Machine-learning estimates, not calculations

ML-predicted r2SCAN+rVV10 run on Ti-terminated 211 MAX-type Ti2SnC(0001) with a Pt(001) overlayer (remark: this method has passed no lab check, and failed one on pairs that react) finished: work of separation = 6.6 J/m^2
ML-predicted r2SCAN+rVV10 run on CrB(111) deposited on La2O2S(01-11) (remark: this method failed a lab check: work of separation) finished: work of separation = 1.5 J/m^2
ML-predicted r2SCAN+rVV10 run on Sr3SnO(110) deposited on InAs(110) (remark: this method failed a lab check: work of separation) finished: work of separation = 0.9 J/m^2
ML-predicted r2SCAN+rVV10 run on NbB2(0001) deposited on ZrTe5(021) finished: work of separation = 2.4 J/m^2
ML-predicted r2SCAN+rVV10 run on Gd3BiO3(001) deposited on MgBr2(0001) finished: work of separation = 0.4 J/m^2
ML-predicted r2SCAN+rVV10 run on SiTe2(10-10) deposited on ε-GaSe(0001) (remark: this method failed a lab check: work of separation) finished: work of separation = 0.2 J/m^2
ML-predicted r2SCAN+rVV10 run on Ti8C5(01-12) deposited on PbBrF(001) (remark: this method failed a lab check: work of separation) finished: work of separation = 0.8 J/m^2
ML-predicted r2SCAN+rVV10 run on CuSe2(010) deposited on PbSe(100) (remark: this method failed a lab check: work of separation) finished: work of separation = 0.4 J/m^2
ML-predicted r2SCAN+rVV10 run on FeB-type TiSi(110) with a Sr(111) overlayer (remark: this method has passed no lab check, and failed one on pairs that react) finished: work of separation = 1.7 J/m^2
ML-predicted r2SCAN+rVV10 run on P4/nmm ZrSiS(001) on Pm-3n V3Sb(110) finished: work of separation = 2.7 J/m^2
ML-predicted r2SCAN+rVV10 run on R-3m Sb(0001) on P312 SrGeTeO6(11-22) (remark: this method failed a lab check: work of separation) finished: work of separation = 0.8 J/m^2
ML-predicted r2SCAN+rVV10 run on rutile-type SnO2(100) with a Na(110) overlayer (remark: this method failed a lab check: a work of adhesion's change between two substrates) finished: work of separation = 1.6 J/m^2